Read every value below as a machine-learned estimate of what the stated method would give, not as a calculation or measurement. Some random noise has been added.

With the ML-HSE06 functional, the total binding energy (neutral cluster relative to all its separate neutral parts, positive if bound) for the dopant-decorated vacancy BeSiV in Ge (Fd-3m) works out to about 0.67 eV.
Our ML-r2SCAN estimate of the relaxed work of separation (impurity left on the energetically preferred surface) for TiSi2(111) (C49 structure) coated with TiN(001), with Al at 5.8 atoms per nm² at the boundary (remark: not checked against measurements) is 0.99 J/m2.
Q: What is the ML-r2SCAN segregation energy (best interface site versus semiconductor bulk, negative values favour pile-up) for the amorphous Si0.7Ge0.3O2/Si(001) heterointerface hosting the P_Si substitutional defect (remark: an idealized interface; a learned potential made the glass)? A: -0.97 eV.
[ML-HSE06] The binding energy for one Mn atom in an interstitial position and substitutional O on neighbouring sites in Si (remark: all defects neutral) is 1.87 eV.
Estimated interstitial trapping energy for the vacancy-dopant cluster C4V in Si (Fd-3m) after capturing O at an interstitial site (remark: all defects neutral) (ML-HSE06): about 0.01 eV.
Next is a pair of adjacent defects in SnO2 comprising substitutional Te on the O site and Zr at an interstitial site (remark: all defects neutral), where ML-HSE06 puts the defect-pair binding energy at 0.51 eV.
For a system consisting of Cu at an interstitial site trapped at the Ge vacancy in germanium (remark: all defects neutral), the ML-HSE06 pairwise binding energy is 2.88 eV.
We consider interstitial Ti sitting between the ErAu film and the Si(111) surface (remark: an idealized interface), for which the ML-r2SCAN segregation energy (best interface site versus semiconductor bulk, negative values favour pile-up) is -0.7 eV.
Within ML-HSE06, the defect-defect binding energy for the nearest-neighbour pair of an interstitial F atom and Br occupying one As site in GaAs (F-43m) (remark: all defects neutral) comes to 2.1 eV.
As for Sn(100) on B-ended aluminium diboride-type ScB2(11-21) with an amount of S equivalent to 1.17 ML between them (remark: not checked against measurements), the relaxed separation energy per unit area with ML-r2SCAN comes out at about 0.48 J/m².
When a single S2B2V defect in Si is treated with ML-HSE06, the total binding energy (neutral cluster relative to all its separate neutral parts, positive if bound) is 7.41 eV.
ML-HSE06 puts the full dissociation energy (cost of separating the cluster into a vacancy and individual dopants, all neutral) for the SbAsV cluster in germanium at 3.06 eV.
For the segregation energy (best interface site versus semiconductor bulk, negative values favour pile-up) of one N atom in an interstitial position at the junction of Pd (fcc) and Si(110) (remark: an idealized interface), ML-r2SCAN yields -1.4 eV.
The relaxed work of separation (impurity left on the energetically preferred surface) obtained with ML-r2SCAN for Ag(001) on Ti-ended Ti5Si3(0001) (Mn5Si3 structure) with an amount of H equivalent to 1/2 ML trapped beneath the film (remark: not checked against measurements) is about 1.55 J/m2.
